Estimated by a model fitted to DFT

Within ML-HSE06, the Mo_Ga-Ga_i complex in β-Ga2O3 (remark: shallow levels aren't counted) is found to have a position of the +3/+2 level above the VBM of 3.36 eV. Within ML-predicted HSE06, a pair made of a vanadium interstitial defect and a sulfur-for-nitrogen substitution in beta-Si<sub>3</sub>N<sub>4</sub> (remark: shallow levels aren't counted) is found to have a charge-state transition level (+/0) referenced to the VBM of 3.75 eV.